tetragonal ZnNi8(310) (I4/mmm) by ML-r²SCAN → surface energy γ 2.3 J/m²
tetragonal Ni4TiZr2Sb4 (I-42m), at 300 K by ML-r²SCAN → lattice thermal conductivity κ_l in the absence of isotopic disorder 9 W/mK
Al0.5625Ga0.4375P0.6875Sb0.3125/MgSe heterojunction grown on Si0.6875Ge0.3125(001) by ML-HSE06 + spin-orbit coupling (remark: this method failed a lab check) → conduction band offset E_c(MgSe) − E_c(Al0.5625Ga0.4375P0.6875Sb0.3125) 0.1 eV
triclinic CrScYGdO6 (P-1) by ML-r²SCAN → predicted band gap E_g 2.9 eV
rhombohedral SnTiS2 (R-3m) by ML-r2SCAN+rVV10 → predicted band gap E_g 0.0 eV
cubic Cd4Te3Se (P-43m), substitutional gallium impurity at the cadmium site by ML-HSE (remark: further charges may be stable) → transition level ε(+1/0) measured from the VBM 1.5 eV
SiBa2AlS4 (I-4), (110) surface, from the bulk band edges by ML-HSE → E_vac − E_VBM 3.9 eV
Ca2N–monolayer HfSe2 interface by ML-r2SCAN+rVV10 with HSE06 band edges (remark: this method failed a lab check) → Schottky barrier Φ_n 0.1 eV
monoclinic TiZrSi2Ge2O12(100) (P2_1) by an ML model of the study of adsorption in HSE06 (starting from r2SCAN's structures) → adsorption energy E_ads of CO calculated with the HSE06 hybrid functional -0.5 eV
rhombohedral Ag8Ga3Sc3YP9 (R3m) by ML-r²SCAN → plasma frequency 1.6 eV
crystalline IrRh on Al2O3, interfacial oxygen 2 nm⁻² by ML-r²SCAN (remark: a learned potential made the glass; this method failed a lab check) → effective work function 5.5 eV
monoclinic Ag24As7PS32 (Cm) by ML-r2SCAN and HSE06 → electronic part of the relative permittivity (ε_el) 6.7
trigonal Cu2RhSr3(0001) (P-3m1) by ML-r²SCAN → work function φ 2.5 eV
β-In0.25Ga1.75O3/β-Al0.75Ga1.25O3 on β-Al1.25Ga0.75O3(010) by an ML model of a dielectric-dependent hybrid + spin-orbit coupling (remark: this method failed a lab check) → valence band offset E_v(β-In0.25Ga1.75O3) − E_v(β-Al0.75Ga1.25O3) 0.0 eV
Mn3Al5 (I4/mmm), (112) surface by ML-r²SCAN → work function φ 4.2 eV
TaSi2(10−11) with a Cr(110) overlayer by ML-r2SCAN+rVV10 (remark: this method failed a lab check) → ideal work of separation 3.9 J/m²